SnCuO2 (C2/m) by ML-r2SCAN+U+rVV10 => predicted energy gap 0.94 eV
CuGa2Se4 (P-42m, No. 111), (001) facet by ML-r2SCAN => E_surf 0.28 J m⁻²
amorphous Si-Te-Al (39 at.% Te and 19 at.% Al, balance Si) by ML-r2SCAN (remark: a learned potential made the glass) => total dielectric constant (electronic + ionic) 13.4
LuNbO4 (C2/m), O migration by the vacancy mechanism, charge: -2, path: the easiest by ML-HSE06 on a learned potential's paths => migration barrier 0.59 eV
Pt alloyed with Cd (T = 700 K) by ML-r2SCAN => grain boundary segregation free energy -0.20 eV
AlGe2Se6 (C222, No. 21), (061) facet by ML-r2SCAN+rVV10 => work function Φ 5.53 eV
Ba4SiAs4 (P-43n) by ML-r2SCAN+rVV10 => lattice contribution to the thermal conductivity at 300 K (directional average, single isotope per element, r2SCAN + BTE) 1.51 W/(m·K)
V6MoGe (Pm-3, No. 200) by ML-r2SCAN => rigidity modulus 88 GPa